- amorphous Zr56Fe44 oxide: ML-r²SCAN (remark: a learned potential made the glass) static relative permittivity ε_r 20.9
- silver indium sulfide (AgInS₂) (I4̄2d), As_S defect: ML-r2SCAN with HSE06 band edges (remark: further charges may be stable) transition level ε(0/-) measured from the VBM 1.11 eV
- amorphous Ge₃₄S₆₆: an ML model of a learned potential density ρ 2.51 g/cm3
- TiZn6Al2 (C2/m): ML-r²SCAN bulk modulus B_0 98 GPa
- ordered Y₃PSe₁.₅S₀.₅(101̄) (C2/m): ML-r2SCAN+rVV10 work function Φ 2.62 eV
- KDyO2 (R-3m): ML-HSE06 ΔH_f -2.87 eV atom⁻¹
- Ca2Mg5Hg12 (Pmm2): ML-r²SCAN estimated VBM–CBM gap 0.00 eV
- Ca₂Ni₃ intermetallic (Immm): ML-r²SCAN plasma frequency 3.49 eV